formula & space group & case & theory & remark & result \\
\hline
tetragonal LiGeBO$_{4}$ & #82 & - & ML-HSE06 & - & electronic polarisability 6.30 Å³ per formula unit \\
tetragonal LiCuF$_{4}$ & #140 & - & ML-r²SCAN & - & hole mass (in the ab plane) 5.0 m_e \\
tetragonal Ba$_{4}$In$_{3}$Au & #123 & - & ML-r²SCAN & probably metallic, and in good metals electrons carry most of the heat & minimum lattice thermal conductivity 0.287 W/(m K) \\
tetragonal Sr$_{2}$HfO$_{3}$F$_{2}$ & #129 & missing Hf atom (VHf), under the most favorable growth conditions for the defect & ML-r2SCAN with HSE06 band edges & further charges may be stable & formation energy with Fermi level at valence band top (charge +1) 4.67 eV \\
monoclinic CaZrTaIr$_{2}$ & #13 & - & ML-r²SCAN & - & reflectance (550 nm) 41.8 % \\
In4Ni2Ag3Ru3Se12S6 & Cm & - & ML-r2SCAN+U & - & log moment slope with log volume 1.12 \\
tetragonal La$_{2}$Pd$_{4}$ZnP$_{3}$ & #115 & - & ML-r²SCAN & - & absorption of a small sphere in water (400 to 700 nm) 17.4 μm²/μm³ \\
rhombohedral CaK$_{6}$F$_{8}$ & #148 & - & ML-r²SCAN & - & electron polaron binding 202 meV \\
C2/m NbAs2(001) on Fddd TiGe2(111) & - & - & ML-r2SCAN+rVV10 & - & contact potential -0.52 eV \\
V2NiRh & P4/mmm & - & ML-r²SCAN & - & sunlight absorbed by an opaque piece 33.6 % \\
monoclinic Au$_{8}$Ge$_{2}$Ag & #12 & - & ML-r²SCAN & - & interband ε2 (0.75 eV) 79 \\
monoclinic La$_{4}$CoSb & #11 & - & ML-r²SCAN & - & resistivity times mean free path along worst axis 51 ×10⁻¹⁶ Ω m² \\